Machine-learning estimates, not calculations

ZrSi2-type HfGe2(010)/cubic Nb3Ge(100) interface | ML-r²SCAN+rVV10 | interface separation energy: 3.88 J/m²
cubic TiC(100)/tetragonal Sn(100) interface | ML-r²SCAN+rVV10 | interface separation energy: 1.54 J/m²
rock-salt LaBi(100)/hexagonal WB2(0001) interface | ML-r²SCAN+rVV10 | interface separation energy: 2.29 J/m²
α-V2C(110)/cubic TbHg(100) interface | ML-r²SCAN+rVV10 | interface separation energy: 3.6 J/m²